Estimates for ideal, clean interfaces

body-centered cubic V(110) on a pyrochlore Bi2Ir2O7(110) substrate was studied in estimated r2SCAN+rVV10, where its work per unit area to separate the interface into two free surfaces equals 5.55 J/m².